ML estimates for materials that may not exist (not calculations):

Calculations on amorphous SiO2–K2O–P2O5 (63.9 mol% SiO2, 30.6 mol% K2O, 5.4 mol% P2O5) with ML-r²SCAN (remark: a learned potential made the glass) yield a static dielectric constant of 6.08.